# ML estimates

| crystal | functional | remark | ideal work of separation (W_sep) [J m⁻²] |
|---|---|---|---|
| KBr (100) covered by Co2MnSi (110) | ML-r2SCAN+rVV10 | this method failed a lab check | 0.39 |
| CsCl (110) covered by Nb3Pt (100) | ML-r2SCAN+rVV10 | this method failed a lab check | 0.82 |
| SnO2 (100) covered by ZrW2 (110) | ML-r2SCAN+rVV10 | this method failed a lab check | 4.63 |
| Ag2Se (110) [Pn-3m] covered by SrF2 (110) | ML-r2SCAN+rVV10 | this method failed a lab check | 0.46 |